Q: What does ML-r²SCAN give for tetragonal B8Co2Dy5SrTi2 [No. 123]?
A: The universal anisotropic index is 1.4.

Task: estimate the ML-r²SCAN result for Y2Fe2Zn [C2/c].
Answer: universal anisotropic index 0.5

Task: estimate the ML-r²SCAN result for tetragonal CaGaGe4In [No. 87].
Answer: universal anisotropic index 0.8

Q: What does ML-r²SCAN give for monoclinic N6ScTa3 [No. 14]?
A: The universal anisotropic index is 0.4.

Task: estimate the ML-r²SCAN result for Sr2PdCuIn4 [Amm2].
Answer: universal anisotropic index 0.8

Task: estimate the ML-r²SCAN result for MgP2 [I4122].
Answer: universal anisotropic index 1.1

Q: What does ML-r²SCAN give for monoclinic Al3Hf2Se3Ti4 [No. 15]?
A: The universal anisotropic index is 0.26.

Q: What does ML-r2SCAN+rVV10 give for monoclinic Ga5LiS8 [No. 5]?
A: The universal anisotropic index is 1.0.